Estimates for ideal, clean interfaces

According to ML-r2SCAN+rVV10, V(110) [Im-3m] deposited on PtS2(0001) [P-3m1] (remark: this method failed a lab check: work of separation) has a work of separation of 2.93 J m-2. At the ML-r2SCAN+rVV10 level, Ag(111) [Fm-3m] deposited on CaIn2P2(0001) [P63/mmc] (remark: this method failed a lab check: work of separation) shows a work of separation of 1.97 J m-2. According to ML-r2SCAN+rVV10, AlAs(110) [F-43m] deposited on HoN(100) [Fm-3m] has a work of separation of 1.01 J m-2. At the ML-r2SCAN+rVV10 level, HoMg(100) [Pm-3m] deposited on TiTe2(0001) [P-3m1] shows a work of separation of 1.89 J m-2. According to ML-r2SCAN+rVV10, Cs2HgO2(110) [I4/mmm] deposited on LiC(101) [Immm] has a work of separation of 0.74 J m-2. At the ML-r2SCAN+rVV10 level, P6/mmm SrAg5(10-10) on P-6m2 MoP(10-11) shows a work of separation of 2.09 J m-2. At the ML-r2SCAN+rVV10 level, Fm-3m ZrN(100) on Im-3m Na(110) shows a work of separation of 0.65 J m-2. According to ML-r2SCAN+rVV10, Tl(0001)/rock salt-type HfN(001) (remark: this method has passed no lab check, and failed one on pairs that react) has a work of separation of 1.44 J m-2. According to ML-r2SCAN+rVV10, Immm K2PtS2(011) on I4/mmm La2O2Te(101) has a work of separation of 0.53 J m-2. At the ML-r2SCAN+rVV10 level, Nb5Ge3(110) [I4/mcm] deposited on Cs2PbCl6(110) [Fm-3m] (remark: this method failed a lab check: work of separation) shows a work of separation of 2.25 J m-2. At the ML-r2SCAN+rVV10 level, CuPd(110) on CaMoO4(001) (scheelite structure) (remark: this method failed a lab check: a work of adhesion's change between two substrates) shows a work of separation of 0.74 J m-2. According to ML-r2SCAN+rVV10, RbDyS2(10-14) [R-3m] deposited on BaZrO3(110) [Pm-3m] has a work of separation of 0.93 J m-2.